Estimated by a model fitted to DFT

Compound  Method  Remark  Work per unit area to separate the interface into two free surfaces [J/m^2]
TiAl₃(112) grown on MgSb₂O₆(001)  ML-estimated r2SCAN+rVV10  this method failed a lab check: work of separation  4.28